Surrogate-model predictions

crystal; theory; remark; work of separation [J/m²]
P212121 BaSiO3(001) on I4/mmm Rb2CaH4(001); ML-estimated r²SCAN+rVV10; -; 0.5
cubic ZrB12(100)/orthorhombic GeF2(100) interface; ML-estimated r²SCAN+rVV10; this method failed a lab check: work of separation; 1.1
L12 VIr3(110)/hexagonal Ta3AlC2(0001) interface; ML-estimated r²SCAN+rVV10; -; 6.3
fcc Cu(111)/cubic MgSe(100) interface; ML-estimated r²SCAN+rVV10; this method failed a lab check: work of separation; 1
In(101) on Y2Si2O7(110) (thortveitite structure); ML-estimated r²SCAN+rVV10; this method failed a lab check: a work of adhesion's change between two substrates; 0.5
Fm-3m Co2FeAl(111) on P4/nmm ZrSiS(001); ML-estimated r²SCAN+rVV10; -; 1.9
Ca(111)/Ti-terminated Ti2AlN(0001) (211 MAX structure) interface; ML-estimated r²SCAN+rVV10; this method has passed no lab check, and failed one on pairs that react; 2.4
cubic BaZrO3(100)/tetragonal BiOI(001) interface; ML-estimated r²SCAN+rVV10; -; 0.4
orthorhombic PtGe2(110)/cubic Ti2C(100) interface; ML-estimated r²SCAN+rVV10; -; 2.6
Fm-3m Pb(111) on P42/mnm ZnF2(101); ML-estimated r²SCAN+rVV10; this method failed a lab check: work of separation; 0.5
P42/mnm TiO2(100) on Pna21 BeSiN2(010); ML-estimated r²SCAN+rVV10; -; 1.3
V(110)/LiTaO3(11−20) (lithium niobate structure) interface; ML-estimated r²SCAN+rVV10; this method failed a lab check: a work of adhesion's change between two substrates; 2.8
P42/mnm MgH2(100) on P2/c Lu2WO6(001); ML-estimated r²SCAN+rVV10; -; 1.7
C2/c Cu6Sn5(001) on P-3m1 PdTe2(0001); ML-estimated r²SCAN+rVV10; -; 1.1
cubic LaSn3(110)/hexagonal Sc5Ge3(10-10) interface; ML-estimated r²SCAN+rVV10; -; 2.1
Pt3Sn(111)/NiSi2(110) (fluorite structure) interface; ML-estimated r²SCAN+rVV10; this method has passed no lab check, and failed one on pairs that react; 2.9
Fm-3m Ca(110) on P63mc ZnO(11-20); ML-estimated r²SCAN+rVV10; this method failed a lab check: work of separation; 2
cubic BaSnO3(100)/kesterite Cu2ZnGeTe4(001) interface; ML-estimated r²SCAN+rVV10; -; 1.6
cubic ScPt3(100)/CsCl-type PrHg(110) interface; ML-estimated r²SCAN+rVV10; -; 3.4
I4/mcm Mo5Si3(110) on P63/mmc Er(0001); ML-estimated r²SCAN+rVV10; -; 3.6
Ag(001)/N-terminated Ti3AlN(111) (antiperovskite structure) interface; ML-estimated r²SCAN+rVV10; this method has passed no lab check, and failed one on pairs that react; 1.9
orthorhombic Ir2Si(001)/hexagonal Hf(10-10) interface; ML-estimated r²SCAN+rVV10; -; 5
Mo(110)/C(110) (diamond structure) interface; ML-estimated r²SCAN+rVV10; this method failed its lab check; 5.6
F-43m CdTe(110) on Pm-3m Ca3PN(110); ML-estimated r²SCAN+rVV10; -; 1.1
orthorhombic Ru2Si(100)/hexagonal CrSb(10-10) interface; ML-estimated r²SCAN+rVV10; -; 3.4
monoclinic MoO2(10-1)/hexagonal Cd(10-10) interface; ML-estimated r²SCAN+rVV10; -; 0.8
F-43m CdTe(110) on Fm-3m RbF(100); ML-estimated r²SCAN+rVV10; -; 0.2
P63/mmc Zr(0001) on Fm-3m K2Te(111); ML-estimated r²SCAN+rVV10; this method failed a lab check: work of separation; 0.7
Sr(001) on N-ended TaN(11−21) (ε-TaN structure); ML-estimated r²SCAN+rVV10; this method has passed no lab check, and failed one on pairs that react; 2.2
Ba(110) on KMgF3(110) (cubic perovskite structure); ML-estimated r²SCAN+rVV10; this method failed a lab check: a work of adhesion's change between two substrates; 0.5
orthorhombic CoB(001)/loellingite FeAs2(010) interface; ML-estimated r²SCAN+rVV10; this method failed a lab check: work of separation; 2.7
Fm-3m Ir(111) on Pn-3m SiC2N4(100); ML-estimated r²SCAN+rVV10; this method failed a lab check: work of separation; 1.1